{"formula": "Hf-Ru-Cu compound Hf3Ru2Cu", "sg": "P4/mmm, no. 123", "xc": "ML-r2SCAN", "reflectivity at the bottom of the spectral dip [%]": 39.9}
{"formula": "Rh-Ga compound Rh8Ga", "sg": "I4/mmm, no. 139", "xc": "ML-r2SCAN", "reflectivity at the bottom of the spectral dip [%]": 69.9}
{"formula": "Ba2Rh2Zn", "sg": "Immm", "xc": "ML-r2SCAN", "reflectivity at the bottom of the spectral dip [%]": 45.0}
{"formula": "Sc-Ni-Ga-Co compound Sc3NiGa3Co2", "sg": "P-62m, no. 189", "xc": "ML-r2SCAN", "reflectivity at the bottom of the spectral dip [%]": 50.2}
{"formula": "Y-Zn-Ga-Ag compound Y7Zn3GaAg5", "sg": "P4/mmm, no. 123", "xc": "ML-r2SCAN", "reflectivity at the bottom of the spectral dip [%]": 42.2}
{"formula": "Mg-Rh-Pd-Cu compound MgRhPdCu", "sg": "F-43m, no. 216", "xc": "ML-r2SCAN", "reflectivity at the bottom of the spectral dip [%]": 52.3}
{"formula": "Sr-Pt-In compound Sr3Pt4In2", "sg": "C2/m, no. 12", "xc": "ML-r2SCAN", "reflectivity at the bottom of the spectral dip [%]": 41.9}
{"formula": "Sr-Pd-Ag-Zn compound Sr2Pd3AgZn4", "sg": "Cmcm, no. 63", "xc": "ML-r2SCAN", "reflectivity at the bottom of the spectral dip [%]": 51.5}
{"formula": "Sr-Y-Ag compound Sr5YAg6", "sg": "Cmmm, no. 65", "xc": "ML-r2SCAN", "reflectivity at the bottom of the spectral dip [%]": 36.2}
{"formula": "Sr-Sc-Mg-Zn compound SrSc2MgZn4", "sg": "R-3m, no. 166", "xc": "ML-r2SCAN", "reflectivity at the bottom of the spectral dip [%]": 48.2}
{"formula": "Y-Pd-Sn compound YPd6Sn", "sg": "P4/mmm, no. 123", "xc": "ML-r2SCAN", "reflectivity at the bottom of the spectral dip [%]": 52.9}
{"formula": "scandium platinum bismuth silicide Sc2Pt3BiSi4", "sg": "P-4m2, no. 115", "xc": "ML-r2SCAN", "reflectivity at the bottom of the spectral dip [%]": 48.9}
{"formula": "Ca3ZrIn2Sn2PtRh3", "sg": "F-43m, no. 216", "xc": "ML-r2SCAN", "reflectivity at the bottom of the spectral dip [%]": 43.3}
{"formula": "Y4CS2", "sg": "Cmmm, no. 65", "xc": "ML-r2SCAN", "reflectivity at the bottom of the spectral dip [%]": 24.7}
{"formula": "ordered W2Te2.5S0.5", "sg": "C2/m, no. 12", "xc": "ML-r2SCAN", "reflectivity at the bottom of the spectral dip [%]": 38.7}
{"formula": "NiRh2Pt5", "sg": "Fmmm", "xc": "ML-r2SCAN", "reflectivity at the bottom of the spectral dip [%]": 68.8}
{"formula": "ordered Hf0.5Ti1.5Mg3Au", "sg": "P-6m2, no. 187", "xc": "ML-r2SCAN", "reflectivity at the bottom of the spectral dip [%]": 50.2}
{"formula": "Mg-Zr-Rh-Al compound MgZrRh2Al2", "sg": "P-3m1, no. 164", "xc": "ML-r2SCAN", "reflectivity at the bottom of the spectral dip [%]": 48.2}
{"formula": "Ti11Mo16Au24", "sg": "C2/m", "xc": "ML-r2SCAN", "reflectivity at the bottom of the spectral dip [%]": 54.7}
{"formula": "Ba-Au-Sn compound BaAuSn2", "sg": "R-3m, no. 166", "xc": "ML-r2SCAN", "reflectivity at the bottom of the spectral dip [%]": 44.2}
{"formula": "scandium nickel oxide ScNiO11", "sg": "Immm, no. 71", "xc": "ML-r2SCAN", "reflectivity at the bottom of the spectral dip [%]": 7.5}
{"formula": "lanthanum titanium silicide LaTiSi2", "sg": "P4/mmm, no. 123", "xc": "ML-r2SCAN", "reflectivity at the bottom of the spectral dip [%]": 44.4}
{"formula": "lanthanum platinum phosphide La3Pt2P3", "sg": "Cmcm, no. 63", "xc": "ML-r2SCAN", "reflectivity at the bottom of the spectral dip [%]": 36.1}
{"formula": "LaGa4Cu2", "sg": "Cmmm", "xc": "ML-r2SCAN", "reflectivity at the bottom of the spectral dip [%]": 63.2}
{"formula": "Sc-Pt-Pd compound Sc5Pt4Pd", "sg": "P4/mmm, no. 123", "xc": "ML-r2SCAN", "reflectivity at the bottom of the spectral dip [%]": 16.0}
{"formula": "Nd2Tl", "sg": "P63/mmc", "xc": "ML-r2SCAN", "reflectivity at the bottom of the spectral dip [%]": 43.6}
{"formula": "AgGeTe6Pd2", "sg": "Fd-3m", "xc": "ML-r2SCAN", "reflectivity at the bottom of the spectral dip [%]": 53.1}
{"formula": "Ce-Pd-Li compound CePd7Li5", "sg": "Imm2, no. 44", "xc": "ML-r2SCAN", "reflectivity at the bottom of the spectral dip [%]": 48.3}
{"formula": "La2SbO", "sg": "P4/nmm, no. 129", "xc": "ML-r²SCAN+rVV10", "reflectivity at the bottom of the spectral dip [%]": 24.0}
{"formula": "Sr-Cu-Ag compound SrCuAg3", "sg": "I4mm, no. 107", "xc": "ML-r2SCAN", "reflectivity at the bottom of the spectral dip [%]": 62.7}
{"formula": "yttrium chromium carbide YCr4C4", "sg": "I4/m, no. 87", "xc": "ML-r2SCAN", "reflectivity at the bottom of the spectral dip [%]": 40.5}
{"formula": "Y-Ga-Al compound Y3Ga2Al3", "sg": "R-3m, no. 166", "xc": "ML-r2SCAN", "reflectivity at the bottom of the spectral dip [%]": 52.6}